Estimated by a model fitted to DFT

* 4H-SiC, complex of Se substituting for C and the P_Si substitutional defect at nearest-neighbour separation: ML-estimated HSE06 binding energy with the Fermi level at the conduction band's bottom 1.02 eV
* polar orthorhombic HfO2, Mn interstitial and a vacant Hf site side by side: ML-predicted HSE06 binding energy (positive if they attract) (v_Hf(0) + Mn_i(+3) → v_Hf–Mn_i(+3)) 4.55 eV
* monoclinic ZrO2, H interstitial beside a Cr interstitial: surrogate HSE06 binding energy of the +1 complex 0.47 eV